These calculated values have been blurred a little, so none is exact

monoclinic HfO2 in P21/c, single Ca atom replacing Hf adjacent to substitutional Ti on the Hf site by approximate HSE06 (remark: the host may rearrange around Ca_Hf–Ti_Hf(0); the host may rearrange around Ca_Hf(0)) → binding energy (positive if they attract) (Ca_Hf(0) + Ti_Hf(0) → Ca_Hf–Ti_Hf(0)) 0.52 eV
SiC, Te_Si bound to a nearest-neighbour Si vacancy in the 0 charge state, 3C by approximate r2SCAN (remark: r2SCAN's barrier changed by +0.47 eV from the smaller supercell to the larger, so it may not be converged in the cell's size; The program warned of excitonic_instability at the lowest form or on the highest hop, so an electronic state may not be the lowest; At the highest saddle the closed shell isn't the lowest electronic state) → energy barrier for diffusion (excluding formation) (in all three dimensions) 5.28 eV
SnO, interstitial S atom in the 0 charge state, tetragonal by approximate HSE06 → migration barrier (within the (0 0 1) plane) 1.11 eV
Sc2O3 in Ia-3, vacancy-mediated Zr diffusion, bixbyite, on Sc's site, paired with a vacancy of Sc, charge -2 by approximate HSE06 → rate-limiting migration barrier (in all three dimensions) 3.02 eV
LiTaO3, diffusing Ni interstitials, q = +2, rhombohedral, unpaired electrons: 2 by approximate r2SCAN → diffusion barrier (within the (0 0 1) plane) 1.42 eV
zinc-blende SiGe in F-43m, P substituting for Ge and Sb substituting for Si on neighbouring sites, an ordered alloy by approximate HSE06 → equilibrium binding energy at the conduction band's bottom 0.27 eV
monoclinic ZrO2, Ca on Zr's site next to Sc on Zr's site by approximate HSE06 (remark: the host may rearrange around Ca_Zr–Sc_Zr(-1); the host may rearrange around Ca_Zr(0)) → energy released by the reaction Ca_Zr(0) + Sc_Zr(-1) → Ca_Zr–Sc_Zr(-1) 0.65 eV
silicon, Au at a site normally held by Si in the first coordination shell of a single Mn interstitial by approximate HSE06 → binding energy of the pair in charge state -1 1.7 eV
wurtzite ZnO, Cu on Zn's site next to N on O's site by approximate HSE06 → binding energy (positive if they attract) (Fermi level at the conduction band's bottom) 0.33 eV
zinc-blende GaAs, Be on the Ga sublattice in the first coordination shell of substitutional B on the Ga site by approximate HSE06 → binding energy for B_Ga(0) + Be_Ga(-1) → B_Ga–Be_Ga(-1) -0.31 eV
hexagonal La2O3, interstitial Mn atom, q = +3, unpaired electrons: 4 by approximate r2SCAN (remark: The lowest form's or the saddle's largest moves, in the smaller cell and then in HSE06, add up to over 0.8 Å, so HSE06's value is less sure) → kinetic barrier to long-range diffusion (within the (0 0 1) plane) 1.12 eV
α-Al2O3 in R-3c, C on O's site next to C on O's site by approximate HSE06 (remark: C_O–C_O(+4) may not be converged; the host may rearrange around C_O–C_O(+4); a level of C_O–C_O may be missing) → transition level for +4/+2 relative to the VBM 1.15 eV
zinc-blende GaSb in F-43m, Te on Sb's site next to Zn on Ga's site by approximate HSE06 → complex binding energy for total charge 0 0.65 eV
wurtzite GaN in P63mc, Ca-on-Ga substitution paired with one B atom in place of a host Ga atom at nearest-neighbour distance by approximate HSE06 → E(0/-1) − E_VBM 1.75 eV
W, substitutional Re on the W sublattice diffusing with a W vacancy, bcc by approximate r2SCAN (remark: The final single points moved r2SCAN's barrier by +0.27 eV, so it depends on the k-points, or on which electronic state a run finds) → rate-limiting migration barrier (in all three dimensions) 2.15 eV
bulk 2H-MoS2, single Ta atom replacing Mo and the S vacancy on neighbouring sites by approximate HSE06 → binding energy for all-neutral constituents -0.44 eV
wurtzite BeO in P63mc, F atom occupying an O site paired with a Be vacancy by approximate HSE06 → binding energy (attraction positive) for F_O(+1) + v_Be(+1) → F_O–v_Be(+2) 0.42 eV
orthorhombic Si2N2O, F(N) diffusing via V(N) in charge state +3 by approximate HSE06 (remark: r2SCAN's barrier changed by -0.31 eV from the smaller supercell to the larger, so it may not be converged in the cell's size; The guest and the vacancy have formal charges of one sign, so they may repel, and be kept together only by the definition; At the highest saddle the closed shell isn't the lowest electronic state) → migration enthalpy (along [0 1 0]) 4.53 eV
wurtzite AlN, calcium in place of one aluminum atom next to a Ca_Al substitution by approximate HSE06 → binding energy (positive if they attract) (Ca_Al(0) + Ca_Al(+1) → Ca_Al–Ca_Al(+1)) 0.5 eV
Cu2O in Pn-3m, Cl occupying one O site directly beside interstitial H by approximate HSE06 → pair binding energy at total charge +1 0.98 eV
alpha-CaF2, Na_Ca-O_F complex by approximate HSE06 (remark: the host may rearrange around Na_Ca–O_F(+1); the host may rearrange around O_F(+1)) → complex binding energy for total charge +1 1.12 eV
InGaZnO4 in P2/m, In vacancy in the first coordination shell of Zn on the Ga sublattice, an ordered alloy by approximate HSE06 (remark: the host may rearrange around Zn_Ga–v_In(-1); Zn_Ga–v_In can rearrange into a lower defect) → equilibrium binding energy at mid-gap -0.06 eV
diamond, interstitial H by approximate HSE06 → transition level above valence band (0/-1) 4.28 eV
bixbyite In2O3, Al at an In site next to a Si atom occupying an In site by approximate HSE06 → binding energy (positive if they attract) (Al_In(0) + Si_In(+1) → Al_In–Si_In(+1)) 0.22 eV
Ga2O3, Mo interstitial, q = +4, β-phase, unpaired electrons: 2 by approximate r2SCAN (remark: r2SCAN's barrier changed by +0.31 eV from the smaller supercell to the larger, so it may not be converged in the cell's size; In r2SCAN a form with the displaced host atom further from the guest, or the host further rearranged, lies up to 0.3 eV below the lowest compact form) → migration barrier (along [0 0 1]) 1.62 eV
zinc-blende CdTe in F-43m, one As atom in place of a host Te atom next to H at an interstitial site by approximate HSE06 → binding energy (positive if they attract) (As_Te(-1) + H_i(+1) → As_Te–H_i(0)) 1.43 eV
zinc-blende GaP, nearest-neighbor pair of the Ga vacancy and Zn in place of one Ga atom by approximate HSE06 (remark: Zn_Ga–v_Ga(0) can rearrange into a lower defect; the host may rearrange around Zn_Ga–v_Ga(0); Zn_Ga–v_Ga can rearrange into a lower defect; v_Ga can rearrange into a lower defect) → binding energy in the neutral charge state 0.47 eV
diamond-cubic Ge in Fd-3m, As_Ge-S_Ge pair by approximate HSE06 → binding energy (positive if they attract) (As_Ge(+1) + S_Ge(0) → As_Ge–S_Ge(+1)) 1.42 eV
beta-Si3N4, C_Si substitutional defect paired with the P_Si substitutional defect at nearest-neighbour distance by approximate HSE06 (remark: C_Si–P_Si(-5) can rearrange into a lower defect; C_Si–P_Si(-5) has rearranged away from the named sites; the host may rearrange around C_Si–P_Si(-5); C_Si–P_Si(-5) may not be converged; some electrons of C_Si–P_Si(-5) may be the host's own) → transition level above valence band (-3/-5) 5.21 eV
Co, vacancy-mediated Sn_Co (V_Co partner), hcp by approximate r2SCAN → diffusion barrier (in all three dimensions) 0.77 eV
Y3Al5O12, interstitial K in the +1 charge state, garnet by approximate HSE06 (remark: 1 of the search's elastic bands or relaxations gave no result, which could hide a lower path) → diffusion barrier (in all three dimensions) 1.53 eV
α-quartz SiO2, Cu interstitial beside C at a Si site by approximate HSE06 (remark: the host may rearrange around C_Si–Cu_i(-1); C_Si–Cu_i can rearrange into a lower defect) → transition level above valence band (0/-1) 5.47 eV